Compound & Theory & Remark & E$_c$ − E$_F$ at the interface [eV] \\
\hline
Si(110)–Zr$_2$Co interface & ML-r²SCAN with HSE06 band edges & this method failed a lab check & 0.36 \\
AlN(0001)–VIr$_3$ interface & ML-r²SCAN with HSE06 band edges & this method failed a lab check & 3.42 \\
WIr3 on N-terminated diamond(110) & ML-r²SCAN with HSE06 band edges & this method failed a lab check & 2.60 \\
O-terminated diamond(111)–ZrCu$_5$ interface & ML-r²SCAN with HSE06 band edges & this method failed a lab check & 4.18 \\
ZnO(000$\bar{1}$)–CoSn$_2$ interface & ML-r²SCAN with HSE06 band edges & this method failed a lab check & 0.38 \\
3C-SiC(110)–Sc$_3$CoC$_4$ interface & ML-r²SCAN with HSE06 band edges & this method failed a lab check & 0.48 \\
diamond(110)–V$_3$Pd interface & ML-r²SCAN with HSE06 band edges & this method failed a lab check & 4.21 \\
SiGe(001)–ScRe$_2$ interface & ML-r²SCAN with HSE06 band edges & this method failed a lab check & 0.43 \\
Si(111)–La$_3$Sn$_7$ interface, with interfacial Ba & ML-r²SCAN with HSE06 band edges & this method failed a lab check & 0.53 \\
GaSb(001)–AuCu$_3$ interface & ML-r²SCAN with HSE06 band edges & this method failed a lab check & 0.38 \\
Si(110)–PdSb$_2$ interface, with interfacial Ti & ML-r²SCAN with HSE06 band edges & this method failed a lab check & 0.55 \\
ErPt2 on H-terminated diamond(001) & ML-r²SCAN with HSE06 band edges & this method failed a lab check; 4f levels left out & 4.04 \\